{"compound": "Sr23InW7ReN32", "space_group": "Cm", "method": "ML-r²SCAN", "shear modulus [GPa]": 33}
{"compound": "NdCu4Au", "space_group": "F-43m", "system": "(111)-oriented surface", "method": "ML-r²SCAN", "adsorption energy of H by r2SCAN [eV]": -0.6}
{"compound": "Ba4SrMg3In8Se20", "space_group": "Cmme", "system": "Sr vacancy", "method": "ML-HSE06", "remark": "further charges may be stable", "transition level above valence band (0/-1) [eV]": 0.7}
{"compound": "CoRh3Te2S3", "space_group": "Pca2_1", "method": "ML-r2SCAN+rVV10", "formation energy [eV/atom]": -0.5}
{"compound": "Ga0.25In0.75P/GaAs, pseudomorphic on AlAs0.875P0.125(001)", "method": "ML-HSE06 with spin–orbit coupling", "remark": "this method failed a lab check", "electron barrier from the first layer into the second [eV]": 0.1}
{"compound": "Ru7MnO16", "space_group": "Immm", "system": "neutral Mn monovacancy (VMn), Mn-rich growth conditions", "method": "ML-r²SCAN", "formation energy [eV]": 5.7}
{"compound": "Rh3Ca5", "space_group": "P4/mmm", "system": "rhodium–calcium anti-site defect pair, charge: 0", "method": "ML-r²SCAN", "energy to exchange two nearby atoms [eV]": 2.9}
{"compound": "CuIn2Ga2As2PTe2", "space_group": "I-4m2", "method": "ML-r2SCAN+rVV10", "bulk modulus [GPa]": 62}
{"compound": "BaSiN2", "space_group": "Pna2_1", "system": "Ba vacancy hopping, ion charge: 2, path: the easiest", "method": "ML-HSE06 on a learned potential's paths", "migration barrier [eV]": 1.0}
{"compound": "Ba4SiBiRh2N2", "space_group": "Cm", "method": "ML-r2SCAN, from the Fermi surface", "mean plasma frequency [eV]": 3.0}
{"compound": "Bi4Ge3O12(110) (I-43d) grown on La2Zr2O7(110) (Fd-3m)", "method": "ML-r2SCAN+rVV10 with HSE06 band edges", "valence offset (film less substrate) [eV]": 0.1}
{"compound": "SrAgAsO4", "space_group": "Cmcm", "system": "Si substitutional on As (SiAs)", "method": "ML-HSE06", "remark": "further charges may be stable", "transition level above valence band (0/-1) [eV]": 0.8}
{"compound": "amorphous La42Si29Hf17Sr12 oxide", "method": "ML-r2SCAN+rVV10", "remark": "a learned potential made the glass", "formation energy [eV/atom]": -3.5}
{"compound": "VRuO4", "space_group": "Cmmm", "system": "(311) surface", "method": "ML-r²SCAN", "work function [eV]": 5.7}
{"compound": "In2WO4", "space_group": "P-3m1", "method": "ML-r²SCAN", "static dielectric constant": 18}
{"compound": "a-Si23.3Hf14.3O36.8N25.6", "method": "ML-r2SCAN with HSE06's shift", "remark": "a learned potential made the glass; this method failed a lab check", "estimated Tauc gap [eV]": 4.2}